film of Be on Ga2AsP (001) by ML-r²SCAN -> γ_int 1.61 J m-2